In$_2$WO$_6$ [P4$_2$/mnm]
functional: ML-DFT (r2SCAN)
predicted energy band gap: 2.17 eV

ZrPt$_5$Zn$_2$ [I4/mmm]
functional: ML-DFT (r2SCAN)
ħω_p: 3.46 eV

Er$_2$Pt$_9$Sc$_3$ [Cmcm], (110)-oriented surface
functional: ML-RPBE
DFT-RPBE adsorption energy E$_{ads}$ of C: 2.68 eV

CaYAgS3 [Cmcm]
functional: ML-r2SCANh
E$_{form}$: -1.83 eV/atom

Zn$_2$OS [I$\bar{4}$2d]
functional: ML-r2SCAN+rVV10
B$_0$: 112 GPa

K$_3$La$_4$LuGe$_2$O$_{13}$ [P6$_3$/mmc]
functional: ML-DFT (r2SCAN)
E$_{form}$: -2.93 eV/atom

InGa3Se4 [Pnma], temperature: 300
functional: ML-r2SCAN+rVV10
direction-averaged phonon thermal conductivity of the isotopically pure crystal at 300 K from the Boltzmann transport equation with r2SCAN: 5.6 W/m-K

Rb$_2$WO$_4$ [C2/m], N$_\text{O}$
functional: ML-hybrid DFT (HSE06)
remark: further charges may be stable
trap level E$_t$ − E$_v$ (-/0): 3.07 eV

In0.125Ga0.875As0.6875P0.3125/Al0.5625Ga0.4375As0.75P0.25 on GaAs(001)
functional: ML-HSE06 with spin–orbit coupling
remark: this method failed a lab check
conduction band lineup (Al$_{0.5625}$Ga$_{0.4375}$As$_{0.75}$P$_{0.25}$ measured from In$_{0.125}$Ga$_{0.875}$As$_{0.6875}$P$_{0.3125}$): 0.18 eV

Rb$_2$NaTmF$_6$ [I4/m], (101)-oriented surface, from the bulk band edges
functional: ML-hybrid DFT (HSE06)
remark: 4f levels left out
E$_{vac}$ − E$_{VBM}$: 8.12 eV

monolayer PtS2 on Os(10-10)
functional: ML-r2SCAN+rVV10
rigid work of separation: 2.99 J/m^2

PtBi/c-BN(110) stack
functional: ML-DFT (r2SCAN)
energy per unit interface area: 3.53 J/m^2

Ba$_2$BiNpO$_6$ [C2/m]
functional: ML-DFT (r2SCAN)
remark: without LO-TO splitting
ω$_{max}$(Γ): 658 cm-1

TiMo$_2$Ge [Fm$\bar{3}$m]
functional: ML-DFT (r2SCAN)
B$_0$: 204 GPa

a-Al$_2$O$_3$–PtZr interface, with 7 interfacial O atoms per nm²
functional: ML-DFT (r2SCAN)
remark: a learned potential made the glass
unrelaxed work of adhesion: 3.18 J/m^2

ordered CaZn$_2$In$_{0.5}$Ga$_{1.5}$ [P$\bar{4}$m2], (112)-oriented surface
functional: ML-RPBE
DFT-RPBE adsorption energy E$_{ads}$ of N: 0.25 eV

cubic TiN(100)/cubic Si(110) interface
functional: ML-r2SCAN+rVV10
remark: this method failed a lab check
ideal work of separation (W$_{sep}$): 1.41 J/m^2

Sn5Se2 [I4/mmm]
functional: ML-r2SCAN+rVV10
B$_0$: 49.1 GPa

aluminum boron oxynitride glass (B/(Al+B) = 0.36, N/(N+O) = 0.79)
functional: ML-r2SCAN with HSE06's shift
remark: a learned potential made the glass; this method failed a lab check
predicted Tauc-plot optical bandgap: 4.33 eV

cubic RbCl(110)/cubic KZnF$_3$(100) heterojunction
functional: ML-r2SCAN+rVV10 with HSE06 band edges
valence band lineup (RbCl measured from KZnF$_3$): 0.80 eV

melt-quenched amorphous 73.4SiO2·11.4La2O3·8.9Nb2O5·6.3B2O3
functional: ML-r2SCAN+rVV10
remark: a learned potential made the glass
E$_{form}$: -3.06 eV/atom

PtCo4Te5 [P2/m]
functional: ML-r2SCAN+rVV10
ħω_p: 2.71 eV

tetragonal double perovskite Sr$_2$ZnWO$_6$
functional: ML-hybrid DFT (HSE06)
optical permittivity ε$_{opt}$: 4.13

amorphous Mg56As29La15 oxide
functional: ML-hybrid DFT (HSE06)
remark: a learned potential made the glass
predicted band gap including tail states: 4.85 eV

Ti$_2$NiCu$_2$ [Immm], (112)-oriented surface
functional: ML-DFT (r2SCAN)
γ$_{surf}$: 1.91 J/m^2

Sc$_2$O$_3$ [Pna2$_1$], Li$_\text{i}$, in the growth that favours it most
functional: ML-r2SCAN with HSE06 band edges
remark: further charges may be stable
formation energy (E$_F$ = E$_g$/2): -0.49 eV

In0.875Al0.125As0.4375Sb0.5625/GaSb on In0.046Al0.954Sb(110)
functional: ML-HSE06 with spin–orbit coupling
remark: this method failed a lab check
valence band lineup (In$_{0.875}$Al$_{0.125}$As$_{0.4375}$Sb$_{0.5625}$ measured from GaSb): -0.20 eV

AuFeSn$_4$ [I422], (100)-oriented surface
functional: ML-DFT (r2SCAN)
work function: 4.32 eV

KSn$_2$F$_5$ [I4/mcm]
functional: ML-r2SCAN+rVV10
remark: without LO-TO splitting
ω$_{max}$(Γ): 446 cm-1

BeSiAs$_2$ [I$\bar{4}$2d], (110)-oriented surface
functional: an ML model of the study of adsorption in HSE06 (starting from r2SCAN+rVV10's structures)
HSE06 adsorption energy of O: 0.11 eV

CaCu$_3$Al$_2$Ta$_2$O$_{12}$ [Pn$\bar{3}$]
functional: ML-r2SCAN+U
predicted energy band gap: 2.29 eV

C$_{22}$H$_{18}$F$_4$I$_2$N$_2$S$_2$ [P$\bar{1}$]
functional: ML-r2SCAN+rVV10
electron band mass: 5.1 m_0